Estimates from a network trained on simulations (not simulated directly)

When La₂RuGe₂ in C2/m, no. 12 is calculated with ML-r2SCAN, the estimated energy gap is 0.00 eV.
When LaCoN in P4₂/mmc, no. 131 is calculated with ML-r2SCAN, the estimated energy gap is 0.00 eV.
We ran ML-r2SCAN on Ba₂RaBeW₂O₁₀ in P2/c, no. 13 and found that its estimated energy gap is 3.65 eV.
When Cu4Ni2Ge3O9 in Cmc21 is calculated with ML-r2SCAN+U, the estimated energy gap is 0.89 eV.
When Cs2Ta3Al3Fe3Ag2Pt3 in F-43m is calculated with ML-r2SCAN+rVV10, the estimated energy gap is 0.00 eV.
We ran ML-r2SCAN+rVV10 on LuScBiO in P4/nmm, no. 129 and found that its estimated energy gap is 0.00 eV.
We ran ML-r2SCAN+rVV10 on Ba6Be2Zn2Ga3P3Se19 in Pmn21 and found that its estimated energy gap is 1.81 eV.
When Mg₃Ta₄Sn₉Te₁₂Se₆ in P4/mmm, no. 123 is calculated with ML-r2SCAN+rVV10, the estimated energy gap is 0.00 eV.
We ran ML-r2SCAN on CsCoZnCl₆ in P312, no. 149 and found that its estimated energy gap is 1.86 eV.
We ran ML-r2SCAN on MgGaAsS in R3m, no. 160 and found that its estimated energy gap is 1.57 eV.
When Cs₆Cd₂O₅ in Cm, no. 8 is calculated with ML-r2SCAN+rVV10, the estimated energy gap is 1.70 eV.
When SrPdAu₄In in I4̄m2, no. 119 is calculated with ML-PBEsol, the estimated energy gap is 0.00 eV.